Estimates for ideal, clean interfaces

hexagonal Sm(0001)/rhombohedral RbTbSe2(11-20) interface
functional: ML-r2SCAN+rVV10
remark: this method failed a lab check: work of separation
work of separation: 1.41 J/m^2

film of Re(0001) on Ta-terminated 211 MAX-structured Ta2AlC(0001)
functional: ML-r2SCAN+rVV10
remark: this method has passed no lab check, and failed one on pairs that react
work of separation: 5.6 J/m^2